A fitted model's guesses for materials that may not exist (not simulated directly):

With ML-DFT (r2SCAN), we obtain for Cu1 Sb2 Sr6 [P$\bar{6}$2m] a B$_{0}$ of 27 GPa.